README: all listed values are machine-learned estimates of what the stated method would give and should not be cited as calculations or measurements. Some random noise has been added.

In the case of an extra Mn atom between lattice sites bound to a vacancy with three B on neighbouring lattice sites in Ge, the trap binding energy (last interstitial only, all species neutral, positive if trapped) from estimated HSE06 hybrid DFT is 3.8 eV.
Turning to one Cl atom in an interstitial position at the junction of ZrW₂ and Si(100) (remark: an idealized interface), the estimated r2SCAN meta-GGA segregation energy (final minus initial energy as the dopant leaves the semiconductor interior for the best interface site) amounts to -3.9 eV.
Next is the (C_W–Sc_i) defect complex in 2H-tungsten disulfide, where estimated HSE06 hybrid DFT puts the pair binding energy (neutral pair from neutral constituents, energy cost of separating the pair) at 2.98 eV.
Note on a defect pair of Nb on the Al site and N on the O site in alpha-alumina: binding energy (positive if they attract) (between neutral defects) with estimated HSE06 hybrid DFT is 6.2 eV.
The estimated HSE06 hybrid DFT number for the full dissociation energy (cost of separating the cluster into a vacancy and individual dopants, all neutral) of a complex of one vacancy and one B and two Ge on adjoining lattice sites in Si is 1.56 eV.
The table lists the estimated r2SCAN meta-GGA segregation energy (final minus initial energy as the dopant leaves the semiconductor interior for the best interface site) for one Al atom in an interstitial position in the interfacial region of GdSi₂/Si(110) (remark: an idealized interface) as -2.8 eV.
In estimated r2SCAN meta-GGA, the dopant segregation energy (positive if the dopant prefers the semiconductor interior to every interface site) associated with interstitial Ta at the plane of contact between YGe (CrB type) and Si(111) (remark: an idealized interface) is about -1.22 eV.
Turning to a vanadium substitutional on Cu paired with a Ga substitutional on Cu in cuprite (copper(I) oxide), the estimated HSE06 hybrid DFT complex binding energy (isolated defects minus complex) for neutral defects amounts to 1.9 eV.
Based on estimated r2SCAN+rVV10, the relaxed work of separation (impurity left on the energetically preferred surface) for In(101) on Al-terminated Ti₂AlN(0001) with H at 0.43 monolayer coverage between them (remark: this method has passed no lab check, and failed one on pairs that react) is estimated at 1.0 J/m2.
Here the relaxed work of separation (cost per unit area of detaching the film, with the impurity on the more favourable face) for a film of Cu(111) on Mo₂N(001) with 1.2e15 H atoms per square centimetre at the interface (remark: not checked against measurements) is given by estimated r2SCAN meta-GGA as about 1.92 J/m2.
